compound & space group & theory & estimated lowest direct bandgap [eV] \\
\hline
Sr2GaNbO6 & R3, No. 146 & ML-HSE & 5.08 \\
RaTi2O5 & Pnma & ML-r²SCANh & 4.46 \\
InTlSiS & Pmn21, No. 31 & ML-HSE & 0.88 \\
SbHBr6 & C2/m, No. 12 & ML-r²SCAN+rVV10 & 1.10 \\
silver metatitanate & P-1, No. 2 & ML-r²SCAN+U & 1.54 \\
CaTeSe3 & Pnma, No. 62 & ML-HSE & 1.41 \\
strontium metaborate & C2/m, No. 12 & ML-r²SCAN+rVV10 & 5.78 \\
GeMoO4 & P-1, No. 2 & ML-r²SCAN & 0.71 \\
Th7Ti3O20 & P-1, No. 2 & ML-HSE & 4.75 \\
Sn4InSb3O13 & R3m, No. 160 & ML-HSE & 1.84 \\
ordered Cs0.5Rb0.5RuO4 & C2/m, No. 12 & ML-r²SCAN & 0.27 \\
Rb3Fe2F9 & P63/mmc, No. 194 & ML-r²SCAN & 2.85 \\
ZnAl2GeP4 & I-42m, No. 121 & ML-HSE & 2.23 \\
ordered Sr0.5Ca0.5Ga2O4 & P63mc, No. 186 & ML-GW (G0W0@r²SCAN) & 5.63 \\
Ca3Ga2Sn3O12 & I41/acd, No. 142 & ML-HSE & 4.22 \\
ordered In0.2Al0.8N & Imm2, No. 44 & ML-HSE & 3.82 \\
K3PO3Se & P21/m & ML-r²SCAN & 4.01 \\
CaNbAsPdO7 & P-1, No. 2 & ML-HSE & 2.73 \\
Sr3AlP3 & P21/c, No. 14 & ML-r²SCAN+rVV10 & 1.71 \\
CsY5S8 & I-4, No. 82 & ML-r²SCAN & 2.56 \\
MgPtO2 & P3121, No. 152 & ML-r²SCAN & 1.27 \\
Na2SnTe2S & Cmc21, No. 36 & ML-r²SCAN+rVV10 & 1.53 \\
Li3AuS3 & P42/mnm, No. 136 & ML-HSE & 2.59 \\
Sr2Sc2Si2O9 & P21/c & ML-HSE & 6.48 \\